Properties predicted by machine learning for real and hypothetical materials

ML-r2SCAN meta-GGA run on Be on SiGe (001) finished: specific interface energy γi = 1.6 J/m²
ML-r2SCAN meta-GGA run on TiIr on BP (110) finished: specific interface energy γi = 1.1 J/m²
ML-r2SCAN meta-GGA run on CuAl2 on ZnO (0001) finished: specific interface energy γi = -3.9 J/m²
ML-r2SCAN meta-GGA run on ReB2 on InP (110) finished: specific interface energy γi = 2.5 J/m²
ML-r2SCAN meta-GGA run on ZrIr2 on GaN(000-1) finished: specific interface energy γi = 1.1 J/m²
ML-r2SCAN meta-GGA run on Y5Si3 on BeTe (001) finished: specific interface energy γi = -0.5 J/m²
ML-r2SCAN meta-GGA run on AgZn on diamond (111) finished: specific interface energy γi = 3.7 J/m²
ML-r2SCAN meta-GGA run on Hf2Au on Si (001), with Al segregated at the interface finished: specific interface energy γi = 0.5 J/m²